Estimated by a model fitted to DFT

## interface between Y(0001) and Al2O3(100) (β-gallia structure)
ML-estimated r2SCAN+rVV10 results
remark: this method failed a lab check: a work of adhesion's change between two substrates
work of interfacial separation per unit area: 0.91 J m⁻²

## interface between Hf(0001) and LaInO3(010) (orthorhombic perovskite structure)
ML-estimated r2SCAN+rVV10 results
remark: this method failed a lab check: a work of adhesion's change between two substrates
work of interfacial separation per unit area: 4.41 J m⁻²

## P63/mmc Ru(10-11) on a Pm-3n Mo3Si(110) substrate
ML-estimated r2SCAN+rVV10 results
interface separation energy: 5.36 J m⁻²

## Pnma TiSi(210) on a P2/c ZnWO4(010) substrate
ML-estimated r2SCAN+rVV10 results
remark: this method failed a lab check: work of separation
interface separation energy: 1.1 J m⁻²

## Fm-3m YPo(100) on an I-4 ZnIn2Te4(001) substrate
ML-estimated r2SCAN+rVV10 results
remark: this method failed a lab check: work of separation
interface separation energy: 0.74 J m⁻²

## R-3 Pd20Te7(01-12) on Fm-3m Ir(100)
ML-estimated r2SCAN+rVV10 results
interface separation energy: 3.51 J m⁻²

## I4/mcm Ta2Si(112) on P-3m1 SrMg2Bi2(0001)
ML-estimated r2SCAN+rVV10 results
remark: this method failed a lab check: work of separation
interface separation energy: 2.19 J m⁻²

## P-3m1 SiTe2(0001) on a Fddd TiSi2(001) substrate
ML-estimated r2SCAN+rVV10 results
interface separation energy: 1.22 J m⁻²

## I4/mmm Ba4Sb2O(101) on a R-3c Al2O3(01-12) substrate
ML-estimated r2SCAN+rVV10 results
interface separation energy: 1.15 J m⁻²

## P-31m Ta2N(10-10) on a P63/mmc MoS2(0001) substrate
ML-estimated r2SCAN+rVV10 results
remark: this method failed a lab check: work of separation
interface separation energy: 1.37 J m⁻²

## Fd-3m LiZn(111) on Fm-3m CaF2(111)
ML-estimated r2SCAN+rVV10 results
remark: this method failed a lab check: work of separation
interface separation energy: 0.62 J m⁻²

## Pm-3m HoMg(100) on I4/mcm Ta2B(101)
ML-estimated r2SCAN+rVV10 results
interface separation energy: 3.35 J m⁻²

## F-43m DyNiSb(110) on a Pnma Sb2S3(100) substrate
ML-estimated r2SCAN+rVV10 results
interface separation energy: 1.21 J m⁻²

## C2/c Cu6Sn5(100) on Pm-3m FeNi3(110)
ML-estimated r2SCAN+rVV10 results
interface separation energy: 3.17 J m⁻²

## Pm-3m CoGa(110) on a Fd-3m LaPt2(111) substrate
ML-estimated r2SCAN+rVV10 results
interface separation energy: 2.74 J m⁻²

## P6/mmm YSi2(10-11) on an Im-3m V(110) substrate
ML-estimated r2SCAN+rVV10 results
interface separation energy: 3.6 J m⁻²